| Crystal | Symmetry | Functional | Estimated band gap [eV] |
|---|---|---|---|
| Mn2Ni2GeB4 | I212121 | ML-hybrid DFT (HSE06) | 0.00 |